Neural-network predictions for known or invented materials (not first-principles results).

Q: What does ML-r2SCAN+U give for AsCa2O6Sc [No. 146] (at 300 K)?
A: The frequency below which phonons contribute 50% of κL is 89 cm⁻¹.

Task: estimate the ML-r2SCAN+U result for HfNbO6V [No. 102] (at 300 K).
Answer: frequency below which phonons contribute 50% of κL 71 cm⁻¹

Q: What does ML-DFT (r2SCAN) give for B12C2Mo [No. 8] (at 300 K)?
A: The frequency below which phonons contribute 50% of κL is 142 cm⁻¹.

Task: estimate the ML-DFT (r2SCAN) result for Na2HgSiSe2S2 [P21] (at 300 K).
Answer: frequency below which phonons contribute 50% of κL 23 cm⁻¹

Q: What does ML-DFT (r2SCAN) give for Li2Se5Sr2Zr [No. 12] (at 300 K)?
A: The frequency below which phonons contribute 50% of κL is 48 cm⁻¹.

Task: estimate the ML-r2SCAN+U result for MgNiF4 [P21/c] (at 300 K).
Answer: frequency below which phonons contribute 50% of κL 96 cm⁻¹

Task: estimate the ML-DFT (r2SCAN) result for BaCa3Ge4P4 [No. 2] (at 300 K).
Answer: frequency below which phonons contribute 50% of κL 39 cm⁻¹

Task: estimate the ML-DFT (r2SCAN) result for Se2SrZn [No. 62] (at 300 K).
Answer: frequency below which phonons contribute 50% of κL 44 cm⁻¹

Q: What does ML-r2SCAN+rVV10 give for BaSrZnAsP [Cmc21] (at 300 K)?
A: The frequency below which phonons contribute 50% of κL is 42 cm⁻¹.

Task: estimate the ML-DFT (r2SCAN) result for B12H12Rb2 [No. 202] (at 300 K).
Answer: frequency below which phonons contribute 50% of κL 35 cm⁻¹

Q: What does ML-DFT (r2SCAN) give for Li2HgSiSe4 [I-42m] (at 300 K)?
A: The frequency below which phonons contribute 50% of κL is 25 cm⁻¹.

Q: What does ML-r2SCAN+U give for B2F8Ni [No. 15] (at 300 K)?
A: The frequency below which phonons contribute 50% of κL is 46 cm⁻¹.

Task: estimate the ML-DFT (r2SCAN) result for Lu2S7Sn2 [No. 227] (at 300 K).
Answer: frequency below which phonons contribute 50% of κL 31 cm⁻¹

Task: estimate the ML-DFT (r2SCAN) result for Er2O7Sn2 [No. 227] (at 300 K).
Answer: frequency below which phonons contribute 50% of κL 50 cm⁻¹

Q: What does ML-r2SCAN+rVV10 give for CaCs5Mn2N2Sb8 [No. 2] (at 300 K)?
A: The frequency below which phonons contribute 50% of κL is 22 cm⁻¹.

Q: What does ML-r2SCAN+U give for FeNiO4Y [No. 74] (at 300 K)?
A: The frequency below which phonons contribute 50% of κL is 63 cm⁻¹.

Q: What does ML-r2SCAN+rVV10 give for InGa3S4 [P63mc] (at 300 K)?
A: The frequency below which phonons contribute 50% of κL is 61 cm⁻¹.

Q: What does ML-DFT (r2SCAN) give for Ag2BeGa2S5 [No. 8] (at 300 K)?
A: The frequency below which phonons contribute 50% of κL is 36 cm⁻¹.

Q: What does ML-DFT (r2SCAN) give for BeCa3Mg5NSb5 [No. 2] (at 300 K)?
A: The frequency below which phonons contribute 50% of κL is 42 cm⁻¹.

Q: What does ML-DFT (r2SCAN) give for Be3Hg3O11V2 [No. 166] (at 300 K)?
A: The frequency below which phonons contribute 50% of κL is 47 cm⁻¹.

Q: What does ML-DFT (r2SCAN) give for As4MgTi2Zn [No. 82] (at 300 K)?
A: The frequency below which phonons contribute 50% of κL is 44 cm⁻¹.

Q: What does ML-r2SCAN+U give for Fe2O14P4Ra [No. 2] (at 300 K)?
A: The frequency below which phonons contribute 50% of κL is 60 cm⁻¹.

Task: estimate the ML-DFT (r2SCAN) result for B2Ca3O6 [No. 139] (at 300 K).
Answer: frequency below which phonons contribute 50% of κL 127 cm⁻¹

Task: estimate the ML-DFT (r2SCAN) result for B6Ba7O18Si [No. 148] (at 300 K).
Answer: frequency below which phonons contribute 50% of κL 38 cm⁻¹

Q: What does ML-r2SCAN+rVV10 give for CrMn2S6Sb [No. 2] (at 300 K)?
A: The frequency below which phonons contribute 50% of κL is 46 cm⁻¹.

Q: What does ML-r2SCAN+rVV10 give for As2Ba3CaSb [No. 5] (at 300 K)?
A: The frequency below which phonons contribute 50% of κL is 29 cm⁻¹.

Q: What does ML-DFT (r2SCAN) give for Y3ScGe4O14 [C2/m] (at 300 K)?
A: The frequency below which phonons contribute 50% of κL is 61 cm⁻¹.

Q: What does ML-DFT (r2SCAN) give for CrMgO4 [No. 3] (at 300 K)?
A: The frequency below which phonons contribute 50% of κL is 74 cm⁻¹.

Q: What does ML-r2SCAN+rVV10 give for HfMn9O24Zr2 [No. 8] (at 300 K)?
A: The frequency below which phonons contribute 50% of κL is 69 cm⁻¹.

Q: What does ML-DFT (r2SCAN) give for Bi5Cl4I4La3O8 [No. 2] (at 300 K)?
A: The frequency below which phonons contribute 50% of κL is 36 cm⁻¹.

Q: What does ML-r2SCAN+U give for BaGe4O12Y2 [No. 4] (at 300 K)?
A: The frequency below which phonons contribute 50% of κL is 45 cm⁻¹.

Q: What does ML-DFT (r2SCAN) give for AgCd2AlS4 [Pmn21] (at 300 K)?
A: The frequency below which phonons contribute 50% of κL is 24 cm⁻¹.